# Surrogate-model predictions (not calculations)

compound; theory; remark; unrelaxed work of separation [J/m²]
GaZr–amorphous Al2O3 interface, with 4.5 interfacial O atoms per nm²; ML-r2SCAN; a learned potential made the glass; 2.7
crystalline V–amorphous SiO2 interface; ML-r2SCAN; a learned potential made the glass; 2.9
Al3Pt–amorphous ZrO2 interface; ML-r2SCAN; a learned potential made the glass; 2.2
largely disordered AlY–amorphous Al2O3 interface; ML-r2SCAN; a learned potential made the glass; 3.2
Ru3Al–amorphous ZrO2 interface; ML-r2SCAN; a learned potential made the glass; 2.3
Sr3Ta–amorphous SiO2 interface; ML-r2SCAN; a learned potential made the glass; 3.0
crystalline Hf3TiN4–amorphous HfO2 interface, with 4.5 interfacial O atoms per nm²; ML-r2SCAN; a learned potential made the glass; 5.3
MnRe–amorphous Al2O3 interface; ML-r2SCAN; a learned potential made the glass; 2.3